{"compound": "La2RuIrGe4", "space_group": "Amm2", "method": "ML-r²SCAN", "bulk modulus B [GPa]": 110}
{"compound": "V3Pt on AlGaN2(000-1)", "method": "ML-r²SCAN", "areal energy density of the interface [J/m^2]": 0.91}
{"compound": "BaEuAg2Te2F2", "space_group": "P4mm", "method": "ML-r²SCAN", "conduction-band effective mass [m_0]": 0.33}
{"compound": "YTe/Ge(110)", "method": "ML-r²SCAN", "areal energy density of the interface [J/m^2]": 0.14}
{"compound": "normal spinel NiAl2O4", "method": "ML-r2SCAN0", "clamped-ion dielectric permittivity ε(∞)": 3.17}
{"compound": "olivine-type NaGdGeO4", "method": "ML-r²SCAN", "remark": "without LO-TO splitting", "ω_max(Γ) [1/cm]": 821}
{"compound": "GdYCu2O2Te2", "space_group": "P4mm", "method": "ML-r²SCAN", "estimated bandgap [eV]": 1.52}
{"compound": "Rb2FeU3O12", "space_group": "C2/m", "method": "ML-HSE06", "estimated bandgap [eV]": 2.23}
{"compound": "TiN(100)/GaTe monolayer junction", "method": "ML-r2SCAN+rVV10 with HSE06 band edges", "remark": "this method failed a lab check", "electron barrier height [eV]": 0.18}
{"compound": "TaRuSe4 bilayer", "method": "ML-r2SCAN+rVV10", "remark": "this method failed a lab check", "work of separation W_sep [J/m^2]": 0.360}
{"compound": "Ag2HgGeTeS3", "space_group": "Cm", "method": "ML-r²SCAN", "remark": "without LO-TO splitting", "ω_max(Γ) [1/cm]": 368}
{"compound": "Ge5Bi4 (31-1) surface", "space_group": "C2/m", "method": "ML-r2SCAN+rVV10", "surface energy γ [J/m^2]": 0.55}